Estimates, from a fitted model

Furthermore, NbCo2Sb2S4 exhibits an ML-estimated highest zone-centre phonon frequency of 13.2 THz.

Furthermore, copper nickel gallium sulfide (Cu0.15Ni0.85Ga2S4) exhibits an ML-estimated highest zone-centre phonon frequency of 14.1 THz.

Furthermore, Si4H3O4 exhibits an ML-estimated highest zone-centre phonon frequency of 66.2 THz.

Furthermore, NaAlC2 exhibits an ML-estimated highest zone-centre phonon frequency of 38.2 THz.